Machine-learning estimates, not calculations

Task: estimate the estimated DFT-HSE06 result for a Sr vacancy next to Ga substituting for Sr in tetragonal SrTiO₃.
Answer: binding energy (positive if they attract) (Fermi level at the conduction band's bottom) -0.05 eV

Task: estimate the ML-predicted DFT-HSE06 result for B substituting for Al next to As substituting for N in wurtzite AlN [#186].
Answer: binding energy (positive if they attract) (As_N(+3) + B_Al(+1) → As_N–B_Al(+4)) 1.94 eV

Q: What does surrogate DFT-HSE06 give for Mg substituting for Ge next to As substituting for Ge in alpha-quartz GeO₂ [#152]?
A: The binding energy (positive if they attract) (Fermi level at mid-gap) is 1.78 eV.

Q: What does ML-estimated DFT-HSE06 give for Li on Ce's site next to interstitial Co in ceria (CeO2) [Fm-3m]?
A: The binding energy (positive if they attract) (Li_Ce(-2) + Co_i(+2) → Li_Ce–Co_i(0)) is 2.7 eV.

Task: estimate the ML-predicted DFT-HSE06 result for Mg substituting for Zr next to Lu substituting for Zr in monoclinic ZrO₂ [#14].
Answer: binding energy (positive if they attract) (Lu_Zr(-1) + Mg_Zr(0) → Lu_Zr–Mg_Zr(-1)) 0.4 eV

Q: What does surrogate DFT-HSE06 give for Y substituting for Sn next to Hf substituting for Sn in alpha-SnO [#129]?
A: The binding energy (positive if they attract) (Hf_Sn(0) + Y_Sn(+1) → Hf_Sn–Y_Sn(+1)) is 0.03 eV.

Task: estimate the ML-predicted DFT-HSE06 result for a Cu vacancy next to La substituting for Cu in cuprite Cu₂O.
Answer: binding energy (positive if they attract) (La_Cu(+2) + v_Cu(-1) → La_Cu–v_Cu(+1)) 1.99 eV

Task: estimate the estimated DFT-HSE06 result for Zr substituting for Si next to F substituting for O in Si₂N₂O [#36].
Answer: binding energy (positive if they attract) (Fermi level at the conduction band's bottom) 0.3 eV

Task: estimate the ML-DFT-HSE06 result for Co in an interstitial position next to an O vacancy in MgO [#225].
Answer: binding energy (positive if they attract) (v_O(0) + Co_i(0) → v_O–Co_i(0)) 1.08 eV

Task: estimate the surrogate DFT-HSE06 result for Nb substituting for Mo next to F substituting for S in 2H-MoS₂.
Answer: binding energy (positive if they attract) (F_S(+1) + Nb_Mo(-1) → F_S–Nb_Mo(0)) 0.79 eV

Task: estimate the ML-predicted DFT-HSE06 result for Ni in an interstitial position next to Si substituting for Ga in ZB GaAs.
Answer: binding energy (positive if they attract) (Fermi level at the valence band's top) -0.2 eV

Task: estimate the ML-estimated DFT-HSE06 result for Fe in an interstitial position next to substitutional As in c-Si.
Answer: binding energy (positive if they attract) (As_Si(+1) + Fe_i(0) → As_Si–Fe_i(+1)) -0.01 eV

Q: What does ML-predicted DFT-HSE06 give for Mo substituting for In next to Al substituting for In in bixbyite In₂O₃ [#206]?
A: The binding energy (positive if they attract) (Al_In(0) + Mo_In(+1) → Al_In–Mo_In(+1)) is 0.01 eV.

Q: What does ML-predicted DFT-HSE06 give for Fe in an interstitial position next to As substituting for Si in α-quartz SiO₂ [#154]?
A: The binding energy (positive if they attract) (As_Si(-1) + Fe_i(0) → As_Si–Fe_i(-1)) is 0.83 eV.

Q: What does surrogate DFT-HSE06 give for Ti substituting for Zn next to Mg substituting for Zn in wurtzite ZnO?
A: The binding energy (positive if they attract) (Mg_Zn(0) + Ti_Zn(+1) → Mg_Zn–Ti_Zn(+1)) is -0.01 eV.

Task: estimate the ML-DFT-HSE06 result for Zn substituting for Hf next to Ge substituting for Si in hafnon (HfSiO₄).
Answer: binding energy (positive if they attract) (Fermi level at the conduction band's bottom) -0.94 eV

Q: What does ML-predicted DFT-HSE06 give for Na in an interstitial position next to Si substituting for As in c-BAs?
A: The binding energy (positive if they attract) (between neutral defects) is 2.44 eV.

Q: What does ML-DFT-HSE06 give for S substituting for Si next to O substituting for C in 4H-SiC [#186]?
A: The binding energy (positive if they attract) (Fermi level at mid-gap) is 1.24 eV.

Task: estimate the estimated DFT-HSE06 result for Li in an interstitial position next to Ba substituting for Ga in InGaZnO₄ [#10] (modeled as an ordered alloy).
Answer: binding energy (positive if they attract) (Ba_Ga(-1) + Li_i(+1) → Ba_Ga–Li_i(0)) 0.61 eV

Q: What does ML-DFT-HSE06 give for N substituting for O next to Cu substituting for Sn in tetragonal rutile SnO₂?
A: The binding energy (positive if they attract) (Fermi level at mid-gap) is 2.43 eV.

Q: What does ML-estimated DFT-HSE06 give for Na substituting for B next to Cl substituting for N in h-BN?
A: The binding energy (positive if they attract) (Cl_N(+2) + Na_B(-1) → Cl_N–Na_B(+1)) is 4.34 eV.

Task: estimate the ML-predicted DFT-HSE06 result for O in an interstitial position next to interstitial N in wurtzite GaN [#186].
Answer: binding energy (positive if they attract) (N_i(+1) + O_i(+1) → N_i–O_i(+2)) 1.42 eV

Task: estimate the estimated DFT-HSE06 result for Cu substituting for Hf next to As substituting for O in monoclinic HfO₂.
Answer: binding energy (positive if they attract) (Fermi level at the conduction band's bottom) 0.27 eV

Q: What does ML-estimated DFT-HSE06 give for interstitial Ga next to interstitial Ga in β-Ga₂O₃?
A: The binding energy (positive if they attract) (between neutral defects) is 0.69 eV.

Q: What does estimated DFT-HSE06 give for a Hf vacancy next to Li substituting for Zr in ordered Hf₀.₅Zr₀.₅O₂ [#7] (modeled as an ordered alloy)?
A: The binding energy (positive if they attract) (Li_Zr(-1) + v_Hf(0) → Li_Zr–v_Hf(-1)) is 1.43 eV.

Q: What does estimated DFT-HSE06 give for Hf substituting for Zn next to C substituting for S in sphalerite (ZnS)?
A: The binding energy (positive if they attract) (Fermi level at the valence band's top) is -0.22 eV.

Task: estimate the ML-DFT-HSE06 result for Cu in an interstitial position next to Ti substituting for W in 2H-WSe₂.
Answer: binding energy (positive if they attract) (Fermi level at the conduction band's bottom) 0.81 eV

Q: What does ML-DFT-HSE06 give for Ta substituting for W next to Mg substituting for W in 2H-WS₂ [#194]?
A: The binding energy (positive if they attract) (Mg_W(-3) + Ta_W(-1) → Mg_W–Ta_W(-4)) is -1.51 eV.

Q: What does ML-predicted DFT-HSE06 give for Mg on La's site next to interstitial H in hexagonal La2O3 [P-3m1]?
A: The binding energy (positive if they attract) (between neutral defects) is 4.82 eV.

Q: What does estimated DFT-HSE06 give for interstitial O next to P substituting for O in cubic Y₂O₃ [#206]?
A: The binding energy (positive if they attract) (Fermi level at the conduction band's bottom) is -0.19 eV.

Q: What does ML-estimated DFT-HSE06 give for Se substituting for O next to N substituting for O in zircon (ZrSiO₄)?
A: The binding energy (positive if they attract) (N_O(+2) + Se_O(+2) → N_O–Se_O(+4)) is 1.06 eV.

Task: estimate the ML-estimated DFT-HSE06 result for Br on C's site next to interstitial Be in C [Fd-3m].
Answer: binding energy (positive if they attract) (Br_C(+1) + Be_i(+1) → Br_C–Be_i(+2)) 0.13 eV